| compound | symmetry | method | electron density of states mass [m_e] |
|---|---|---|---|
| orthorhombic Co$_{5}$O$_{19}$Pr$_{9}$ | No. 42 | ML-r2SCAN+U | 4.0 |
| Ac(SeH)3 | P63/m | ML-DFT-r2SCAN | 0.72 |
| triclinic H$_{10}$O$_{3}$Si$_{10}$ | No. 2 | ML-r2SCAN+rVV10 | 2.19 |
| Na2HfTeO6 | Fm-3m | ML-DFT-r2SCAN | 0.66 |
| Li2NpTe3 | C2/m | ML-r2SCAN+rVV10 | 9.7 |
| triclinic K$_{6}$NO$_{6}$STaW | No. 2 | ML-DFT-r2SCAN | 1.30 |
| orthorhombic BrCs$_{2}$I$_{3}$Sn | No. 42 | ML-r2SCAN+rVV10 | 0.62 |
| CaMg14NiS16 | Pmmm | ML-DFT-r2SCAN | 9.3 |